Approximate values from a learned model for materials that may not exist (not calculations):

[ML-r²SCAN] VCuSi [Pnma]: R(633 nm) = 51.9 %
[ML-r²SCAN] BiTa3O9 [C2/m]: equivalent Debye temperature for the first phonon frequency moment = 672 K
[ML-r2SCAN+rVV10] a-TaGeTeSe (atomic ratio Ta:Ge:Te:Se = 17:32:30:21) (remark: a learned potential made the glass): average atomic coordination = 4.0
[ML-r²SCAN] Ti2Ru3Pt3 [Pmmm, No. 47]: Im ε_inter at ħω = 1 eV = 38.5